Please note that all values here are machine-learned estimates of the indicated method's results, not actual calculations or measurements. Some random noise has been added.

Our ML-estimated r2SCAN meta-GGA estimate of the relaxed film-substrate work of separation for the CuZn(110)/Zr-terminated Zr₂SnC(0001) (211 MAX type) interface after the addition of B at 13.3 atoms per nm² (remark: not checked against measurements) is 3.5 J m⁻².
We consider VC(110) (rock salt type) covered first with 10.3 S atoms per square nanometre and then with Sn(100) (remark: this method has passed no lab check, and failed one on pairs that react), for which the ML-estimated r2SCAN+rVV10 interfacial work of separation (both surfaces relaxed, impurity retained by the one that binds it more strongly) is about 0.5 J m⁻².
ML-estimated r2SCAN meta-GGA puts the work of separation (relaxed separated slabs minus the joined interface, per unit area, with the impurity on its preferred side) for TiN(001)/HfO₂(100) (polar orthorhombic hafnia structure) with 5.5 atoms of F per square nanometre between film and substrate (remark: not checked against measurements) at 1.34 J m⁻².
Method: ML-estimated r2SCAN meta-GGA; property: separation energy per unit area (after relaxation, impurity kept on the side that minimizes the energy); structure: In(101) in contact with Ni₂Si(210) (Co2Si type) across an interface containing F at a dose of 2.4e14 cm^-2 (remark: not checked against measurements); value: 1.41 J m⁻².
Estimated relaxed adhesion energy (work per area to split the interface, minimized over which surface keeps the impurity) for the Pb(111)/MgO(110) (rock salt type) interface after the addition of 1.3e15 atoms/cm² of F (remark: not checked against measurements) (ML-estimated r2SCAN meta-GGA): 2.32 J m⁻².
Applied to an overlayer of Co(0001) on Y₂O₃(110) (bixbyite type) with F at an areal density of 6.3 nm^-2 at the buried interface (remark: this method failed a lab check: a work of adhesion's change between two substrates), ML-estimated r2SCAN+rVV10 gives the work of separation as about 1.4 J m⁻².
Based on ML-estimated r2SCAN meta-GGA, the relaxed film-substrate work of separation for RuAl(110) in contact with W₂C(101) (ζ-Fe2N type) across an interface containing Ti at an areal density of 10.6 nm^-2 (remark: not checked against measurements) is estimated at 3.7 J m⁻².
Modelling Ba(110) in contact with LaB₆(111) (calcium hexaboride type) across an interface containing F impurities at 3.4e14 cm⁻² (remark: not checked against measurements) with ML-estimated r2SCAN meta-GGA, one finds that the interfacial work of separation (both surfaces relaxed, impurity retained by the one that binds it more strongly) is 1.1 J m⁻².
Q: What is the ML-estimated r2SCAN meta-GGA work of separation for a film of Cr(110) on YOF(0001) (rhombohedral oxyfluoride type) with 11.1 Si atoms per square nanometre at the interface (remark: not checked against measurements)? A: 0.2 J m⁻².
Checked the ML-estimated r2SCAN meta-GGA relaxed work of separation (impurity left on the energetically preferred surface) for an interface holding S at a coverage of 1.05 ML between Cd(0001) and SiC(110) (zinc blende structure) (remark: not checked against measurements) and got 1.0 J m⁻².
Here the work of separation (relaxed separated slabs minus the joined interface, per unit area, with the impurity on its preferred side) for Ni(111)/Ta-terminated TaN(0001) (ε-TaN structure) with B at 5.7 atoms per nm² between film and substrate (remark: not checked against measurements) is given by ML-estimated r2SCAN meta-GGA as 5.67 J m⁻².
Estimated relaxed separation energy per unit area for NbN(001) (rock salt type) covered first with a sheet density of 6.2e14 O atoms per cm² and then with Sn(100) (remark: not checked against measurements) (ML-estimated r2SCAN meta-GGA): 0.4 J m⁻².
At the ML-estimated r2SCAN meta-GGA level, the work of separation after relaxation for Pb(001) deposited over Si at an areal density of 2.2 nm^-2 on Sn-terminated Zr₂SnC(0001) (211 MAX type) (remark: not checked against measurements) is 0.6 J m⁻².
